## LiTeS in Immm
ML-DFT-r2SCAN results
T<sub>D</sub>: 255 K

## V<sub>3</sub>B<sub>7</sub>O<sub>13</sub>F in F-43c
ML-DFT-HSE06 results
estimated direct band gap: 4.00 eV